LiNiAsO4 [Pnma], (101) surface by ML-r²SCAN => E_vac − E_VBM 5.61 eV
Sr2GeSe4(100) (Ama2)/NaLuS2(10-14) (R-3m) by ML-r2SCAN+rVV10 with HSE06 band edges => VBO (film − the substrate) 0.05 eV
selenium trioxide (SeO3) [R-3c], (11-26) facet by ML-r²SCAN => surface energy per unit area 0.77 J/m^2
PdP2O6(210) (Pmna) covered by NiSb2(101) (Pnnm) by ML-r2SCAN+rVV10 (remark: this method failed a lab check) => ideal work of separation 0.98 J/m^2
I-42d AgAlTe2(101) on Pnma MoO3(100) by ML-r2SCAN+rVV10 (remark: this method failed a lab check) => ideal work of separation 0.46 J/m^2
Ba3Pd4Zn4 [I4/mmm] by ML-r²SCAN => unscreened plasma frequency 3.49 eV
InAsS4 [I-4], Cr_In by ML-r2SCAN+rVV10 with HSE06 band edges (remark: further charges may be stable) => E(+1/0) - E_VBM 0.82 eV
RbTbS2 [R-3m] by ML-HSE06 => electronic part of the relative permittivity (εel) 4.36
film of CuPd(110) on MgSiN2(010) by ML-r2SCAN+rVV10 with HSE06 band edges => Schottky barrier height for electrons 3.23 eV
glassy Ga2O3–ZnO–SiO2–WO3 (19.8 mol% Ga2O3, 35.9 mol% ZnO, 25.1 mol% SiO2, 19.2 mol% WO3) by ML-r2SCAN+rVV10 (remark: a learned potential made the glass) => formation energy per atom (E_form) -2.17 eV per atom
Ti4InCdN2 [P-6m2] by ML-r²SCAN => unscreened plasma frequency 2.98 eV
La9Y6Zn3Cu2Ru13 [P21/m] by ML-r²SCAN => G-modulus 26.9 GPa
YPdAu2(131) surface [Fmmm] by ML-r²SCAN => WF 4.00 eV
Ce2ZrBiI3Br6 [P21] by ML-HSE06 => predicted Eg 2.20 eV
Zn6HfF16 [I-43m] by ML-r²SCAN => predicted Eg 5.02 eV
Li5SbO5 [C2/c], Cu_Li by ML-HSE06 (remark: further charges may be stable) => E(+1/0) - E_VBM 2.61 eV